crystal	space group	method	shear modulus [GPa]
BCoNY	P4/nmm, tetragonal	ML-r2SCAN	114
Al3Ca5Cu2Pt3Si4	R3m, rhombohedral	ML-r2SCAN	47
RhZrZn2In	Amm2	ML-r2SCAN	48
Cu2MnO4Ta	P2, monoclinic	ML-r2SCAN+U	36